Surrogate-model predictions

Calculations on Nb3Au(111) [Pm-3n]/Fe(111) [Im-3m] with estimated r²SCAN+rVV10 yield a work of interfacial separation of 5.5 J/m^2.
With estimated r²SCAN+rVV10, we obtain for AlTi4N3(0001) [P6_3/mmc]/PtSi(011) [Pnma] a work of interfacial separation of 4.1 J/m^2.
Calculations on KDyS2(10-14) [R-3m]/BaZrO3(100) [Pm-3m] with estimated r²SCAN+rVV10 yield a work of interfacial separation of 1.4 J/m^2.
Calculations on LiI(100) [Fm-3m]/CsH(100) [Fm-3m] with estimated r²SCAN+rVV10 yield a work of interfacial separation of 0.3 J/m^2.
With estimated r²SCAN+rVV10, we obtain for W(100) [Im-3m]/BaZrO3(100) [Pm-3m] (remark: this method failed a lab check: work of separation) a work of interfacial separation of 2.4 J/m^2.
With estimated r²SCAN+rVV10, we obtain for W(111) [Im-3m]/Co2FeAl(110) [Fm-3m] a work of interfacial separation of 4.4 J/m^2.
Calculations on ZrMo2(111) [Fd-3m]/ZrIr3(100) [Pm-3m] with estimated r²SCAN+rVV10 yield a work of interfacial separation of 6.1 J/m^2.
Calculations on the interface between Sr(111) and Li3PO4(010) with estimated r²SCAN+rVV10 (remark: this method failed a lab check: a work of adhesion's change between two substrates) yield a work of separation (WoS) of 0.4 J/m^2.
Calculations on Ta2C(0001) [P-3m1]/CdS(10-10) [P6_3mc] with estimated r²SCAN+rVV10 (remark: this method failed a lab check: work of separation) yield a work of interfacial separation of 2.3 J/m^2.
Calculations on Im-3m W(110) on P-3m1 Ta2C(0001) with estimated r²SCAN+rVV10 yield a work of interfacial separation of 6 J/m^2.
Calculations on I4/mmm Ba2ZnN2(101) on R-3m Ba2NF(0001) with estimated r²SCAN+rVV10 yield a work of interfacial separation of 0.5 J/m^2.
With estimated r²SCAN+rVV10, we obtain for Ca3SiO(100) [Pnma]/Ca3GeO(121) [Imma] a work of interfacial separation of 2 J/m^2.
Calculations on MgGeN2(010) [Pna2_1]/ZnS(100) [F-43m] with estimated r²SCAN+rVV10 yield a work of interfacial separation of 1.7 J/m^2.
Calculations on Sc2C(0001) [P-3m1]/RbErO2(0001) [R-3m] with estimated r²SCAN+rVV10 (remark: this method failed a lab check: work of separation) yield a work of interfacial separation of 0.4 J/m^2.
With estimated r²SCAN+rVV10, we obtain for ScNbO4(110) [P2/c]/Dy2O3(110) [Ia-3] a work of interfacial separation of 2.8 J/m^2.
With estimated r²SCAN+rVV10, we obtain for ErSb(100) [Fm-3m]/Mo2N(101) [I4_1/amd] a work of interfacial separation of 2.8 J/m^2.
Calculations on Cd(10-11) [P6_3/mmc]/BaNbO3(110) [Pm-3m] with estimated r²SCAN+rVV10 yield a work of interfacial separation of 0.9 J/m^2.
With estimated r²SCAN+rVV10, we obtain for Nb(110) on TeO2(101) (paratellurite structure) (remark: this method failed a lab check: a work of adhesion's change between two substrates) a work of separation (WoS) of 3.5 J/m^2.
Calculations on I41/amd YSi2(001) on R-3m KTbS2(10-11) with estimated r²SCAN+rVV10 (remark: this method failed a lab check: work of separation) yield a work of interfacial separation of 0.6 J/m^2.
With estimated r²SCAN+rVV10, we obtain for CoGe(100) [C2/m]/CoSi(110) [P2_13] a work of interfacial separation of 3.2 J/m^2.
Calculations on Mo3Te4(10-11) [R-3]/SrMg(111) [Pm-3m] with estimated r²SCAN+rVV10 yield a work of interfacial separation of 1.7 J/m^2.
Calculations on PbSb2O6(10-12) [P-31m]/CaHCl(001) [P4/nmm] with estimated r²SCAN+rVV10 yield a work of interfacial separation of 0.6 J/m^2.
With estimated r²SCAN+rVV10, we obtain for Nb(110) [Im-3m]/RuSe2(100) [Pa-3] (remark: this method failed a lab check: work of separation) a work of interfacial separation of 3.1 J/m^2.
With estimated r²SCAN+rVV10, we obtain for Pm-3m YB6(110) on Fm-3m TaC(100) a work of interfacial separation of 2.2 J/m^2.
With estimated r²SCAN+rVV10, we obtain for Sb(0001) [R-3m]/RuB2(001) [Pmmn] a work of interfacial separation of 1.9 J/m^2.
Calculations on RhTe(10-11) [P6_3/mmc]/ScSe(100) [Fm-3m] with estimated r²SCAN+rVV10 yield a work of interfacial separation of 1.8 J/m^2.
With estimated r²SCAN+rVV10, we obtain for ThIr5(10-10) [P6/mmm]/Ba2Nb5O9(001) [P4/mmm] a work of interfacial separation of 2.3 J/m^2.
Calculations on NbB(001) [Cmcm]/PbTiO3(110) [Pm-3m] with estimated r²SCAN+rVV10 (remark: this method failed a lab check: work of separation) yield a work of interfacial separation of 2.5 J/m^2.
Calculations on P2/c YTaO4(010) on Fdd2 Sr3P4(010) with estimated r²SCAN+rVV10 yield a work of interfacial separation of 0.9 J/m^2.
With estimated r²SCAN+rVV10, we obtain for SrZrO3(100) [Pm-3m]/CuI(110) [F-43m] a work of interfacial separation of 0.6 J/m^2.
With estimated r²SCAN+rVV10, we obtain for I41/amd WB(112) on P42/mnm RuO2(110) a work of interfacial separation of 2.8 J/m^2.
Calculations on Re(0001) on LiYF4(112) (scheelite structure) with estimated r²SCAN+rVV10 (remark: this method failed a lab check: a work of adhesion's change between two substrates) yield a work of separation (WoS) of 0.6 J/m^2.